ML-r2SCAN meta-GGA gives GeTeSe glass (atomic ratio Ge:Te:Se = 27:48:25) (remark: a learned potential made the glass) a total dielectric constant (electronic + ionic) of 17.8.
ML-r2SCAN meta-GGA predicts that amorphous Zn45Co28Si16Ga11 oxide (remark: a learned potential made the glass) has a total dielectric constant (electronic + ionic) of 10.9.
ML-r2SCAN meta-GGA predicts that amorphous Si52Al48 oxynitride with 31% N (remark: a learned potential made the glass) has a total dielectric constant (electronic + ionic) of 7.42.
ML-r2SCAN meta-GGA gives amorphous Hf79Al21 oxynitride with 29% N (remark: a learned potential made the glass) a total dielectric constant (electronic + ionic) of 20.2.
ML-r2SCAN meta-GGA predicts that GaGeSbS glass (atomic ratio Ga:Ge:Sb:S = 29:16:17:38) (remark: a learned potential made the glass) has a total dielectric constant (electronic + ionic) of 18.5.
ML-r2SCAN meta-GGA gives BiSbTeSe glass (atomic ratio Bi:Sb:Te:Se = 47:13:16:24) (remark: a learned potential made the glass) a total dielectric constant (electronic + ionic) of 38.6.
ML-r2SCAN meta-GGA gives Pb–Sn–Al–O glass (39.2 at.% Pb, 6.1 at.% Sn, 1.4 at.% Al and 53.4 at.% O) (remark: a learned potential made the glass) a total dielectric constant (electronic + ionic) of 18.5.
ML-r2SCAN meta-GGA predicts that amorphous Ta58Zr18Sr17Si7 oxide (remark: a learned potential made the glass) has a total dielectric constant (electronic + ionic) of 16.8.
ML-r2SCAN meta-GGA predicts that amorphous Si96Br4 oxide (remark: a learned potential made the glass) has a total dielectric constant (electronic + ionic) of 3.81.
ML-r2SCAN meta-GGA gives Hf–Lu–La–O glass (22.4 at.% Hf, 7.8 at.% Lu, 5.3 at.% La and 64.5 at.% O) (remark: a learned potential made the glass) a total dielectric constant (electronic + ionic) of 19.0.
ML-r2SCAN meta-GGA gives Zr–Ta–Ge–Te–O glass (12.7 at.% Zr, 9.2 at.% Ta, 6.4 at.% Ge, 3.5 at.% Te and 68.2 at.% O) (remark: a learned potential made the glass) a total dielectric constant (electronic + ionic) of 16.8.
ML-r2SCAN meta-GGA gives Al–Si–Bi–O glass (16.5 at.% Al, 12.7 at.% Si, 8.2 at.% Bi and 62.5 at.% O) (remark: a learned potential made the glass) a total dielectric constant (electronic + ionic) of 9.1.